Estimates, from a fitted model

Each compound, then its ML-estimated Youngs modulus [GPa]
GaFe3C: 242
ZrTa2: 91
Si2P: 109
YbDyMoC3: 209
Ti0.65Ta0.11V0.24C0.95N0.05: 471
TaNbCr2S8: 84
Ta0.33Al0.036Fe0.414O0.22: 275
Zr3Ti2P3C2: 281
Zr0.036Ti0.324Ta0.43V0.21C: 492
ErSb3: 69
SiIn2: 46.8
Sm2CaAl2O7: 260
Li2CdSi: 71
Hf0.02Ag0.98: 84
Nb0.33Fe0.335Al0.3015Ga0.0335: 223
Ce2CoGa8: 125